Estimated by a model fitted to DFT

compound	case	functional	complex binding energy, Cr_i(-1) + Cu_i(-1) → Cr_i–Cu_i(-2) [eV]
monoclinic HfO2	Cr_i-Cu_i complex	estimated HSE06	0.5